Machine-learning estimates, not calculations

compound, symmetry, case, method, result
bixbyite In2O3, Ia-3, N on O's site next to Sr on In's site, ML-estimated HSE06, binding energy (positive if they attract) (N_O(0) + Sr_In(-1) → N_O–Sr_In(-1)) -0.17 eV
cassiterite (SnO₂), -, Ta-for-Sn substitution adjacent to a Si-for-Sn substitution (TaSn–SiSn), ML-predicted HSE06, binding energy (positive if they attract) (Si_Sn(+1) + Ta_Sn(+1) → Si_Sn–Ta_Sn(+2)) -0.07 eV
orthorhombic hafnium oxide (HfO₂), "Pca2₁, orthorhombic", Se-for-O substitution adjacent to a Na-for-Hf substitution (SeO–NaHf), estimated HSE06, binding energy (positive if they attract) (Fermi level at the host's own trapped hole's level) 3.41 eV
alpha-quartz SiO₂, "P3₂21, trigonal", Sc-for-Si substitution adjacent to a Sc-for-Si substitution (ScSi–ScSi), ML-predicted HSE06, binding energy (positive if they attract) (Sc_Si(-1) + Sc_Si(0) → Sc_Si–Sc_Si(-1)) 0.68 eV
monoclinic indium gallium zinc oxide (InGaZnO₄), "P2/m, monoclinic", "vacant In site adjacent to a Sn-for-Zn substitution (VIn–SnZn), an ordered alloy", estimated HSE06, binding energy (positive if they attract) (Sn_Zn(+2) + v_In(-3) → Sn_Zn–v_In(-1)) 2.01 eV
4H-SiC, -, O interstitial adjacent to a F-for-Si substitution (Oᵢ–F_Si), estimated HSE06, binding energy (positive if they attract) (F_Si(-1) + O_i(0) → F_Si–O_i(-1)) 3.73 eV
zircon (ZrSiO₄), -, C interstitial adjacent to a La-for-Zr substitution (Cᵢ–La_Zr), estimated HSE06, binding energy (positive if they attract) (La_Zr(-1) + C_i(+4) → La_Zr–C_i(+3)) 1.86 eV
gallium arsenide (GaAs), -, vanadium interstitial adjacent to a Si-for-Ga substitution, ML-predicted HSE06, binding energy (positive if they attract) (Si_Ga(+1) + vanadium_i(0) → Si_Ga–vanadium_i(+1)) 0.18 eV
monoclinic ZrO₂, -, Re-for-Zr substitution adjacent to a Ba-for-Zr substitution (ReZr–BaZr), ML-predicted HSE06, binding energy (positive if they attract) (Ba_Zr(+1) + Re_Zr(+3) → Ba_Zr–Re_Zr(+4)) -0.49 eV
cubic copper oxide (Cu₂O), "Pn3̄m, cubic", Cl-for-O substitution adjacent to a Ca-for-Cu substitution (ClO–CaCu), surrogate HSE06, binding energy (positive if they attract) (Fermi level at the conduction band's bottom) 0.35 eV
aluminum arsenide (AlAs), -, Sn-for-Al substitution adjacent to a B-for-Al substitution (SnAl–BAl), ML-predicted HSE06, binding energy (positive if they attract) (B_Al(0) + Sn_Al(+1) → B_Al–Sn_Al(+1)) 0.07 eV
h-BN, -, Si-for-B substitution adjacent to a F-for-N substitution (SiB–FN), surrogate HSE06, binding energy (positive if they attract) (Fermi level at the conduction band's bottom) 2.04 eV
diamond-cubic Ge, Fd-3m, "S on Ge's site next to interstitial vanadium (V, which isn't a vacancy)", surrogate HSE06, binding energy (positive if they attract) (S_Ge(0) + vanadium_i(+1) → S_Ge–vanadium_i(+1)) 1.37 eV
beta-Si₃N₄, -, Nb-for-Si substitution adjacent to a La-for-Si substitution (NbSi–LaSi), surrogate HSE06, binding energy (positive if they attract) (Fermi level at the conduction band's bottom) -0.28 eV
cubic Y2O3, Ia-3, Be on Y's site next to interstitial H, estimated HSE06, binding energy (positive if they attract) (Fermi level at the conduction band's bottom) -0.13 eV
argutite (GeO₂), -, Ga-for-Ge substitution adjacent to a Ga-for-Ge substitution (GaGe–GaGe), estimated HSE06, binding energy (positive if they attract) (Ga_Ge(-1) + Ga_Ge(0) → Ga_Ge–Ga_Ge(-1)) 0.23 eV
HfZrO4, Pc, "Be on Hf's site next to K on Zr's site, an ordered alloy", surrogate HSE06, binding energy (positive if they attract) (between neutral defects) 2.51 eV
beta-Ga2O3, C2/m, Ca on Ga's site next to interstitial C, ML-estimated HSE06, binding energy (positive if they attract) (Fermi level at mid-gap) 1.09 eV
α-Al2O3, R-3c, Be on Al's site next to Se on O's site, ML-estimated HSE06, binding energy (positive if they attract) (Fermi level at the conduction band's bottom) 0.68 eV
tetragonal HfSiO₄, "I4₁/amd, tetragonal", Re-for-Hf substitution adjacent to a K-for-Si substitution (ReHf–KSi), estimated HSE06, binding energy (positive if they attract) (K_Si(-1) + Re_Hf(+3) → K_Si–Re_Hf(+2)) 1.82 eV
2H-MoS₂, -, K-for-Mo substitution adjacent to a F-for-S substitution (KMo–FS), ML-HSE06, binding energy (positive if they attract) (F_S(+1) + K_Mo(-1) → F_S–K_Mo(0)) 2.35 eV
gallium nitride (GaN), -, Co interstitial adjacent to a Sn-for-Ga substitution (Coᵢ–Sn_Ga), estimated HSE06, binding energy (positive if they attract) (Fermi level at mid-gap) -0.54 eV
A-type La₂O₃, -, Cd-for-La substitution adjacent to a C-for-La substitution (CdLa–CLa), estimated HSE06, binding energy (positive if they attract) (C_La(+2) + Cd_La(+1) → C_La–Cd_La(+3)) 0.81 eV
Si, -, Co interstitial adjacent to Te on a lattice site (Coᵢ–Te_Si), ML-HSE06, binding energy (positive if they attract) (Te_Si(+2) + Co_i(+1) → Te_Si–Co_i(+3)) -0.83 eV
zinc oxide (ZnO), -, N interstitial adjacent to a C-for-O substitution (Nᵢ–C_O), ML-predicted HSE06, binding energy (positive if they attract) (C_O(0) + N_i(0) → C_O–N_i(0)) 1.49 eV
magnesium oxide (MgO), -, F-for-O substitution adjacent to a C-for-O substitution (FO–CO), surrogate HSE06, binding energy (positive if they attract) (between neutral defects) 3.68 eV
aluminum nitride (AlN), -, W-for-Al substitution adjacent to a Fe-for-Al substitution (WAl–FeAl), ML-HSE06, binding energy (positive if they attract) (Fe_Al(0) + W_Al(+3) → Fe_Al–W_Al(+3)) -0.13 eV
2H-WS2, P63/mmc, "interstitial K next to interstitial vanadium (V, which isn't a vacancy)", estimated HSE06, binding energy (positive if they attract) (K_i(+1) + vanadium_i(0) → K_i–vanadium_i(+1)) 0.17 eV
cubic BAs, F-43m, Mo on B's site next to interstitial Cu, surrogate HSE06, binding energy (positive if they attract) (between neutral defects) 1.03 eV